At the ML-r2SCAN+rVV10 level, the (11-22) InMgTlBr6 surface (space group P312, no. 149) shows a surface energy σ of 0.2 J m⁻².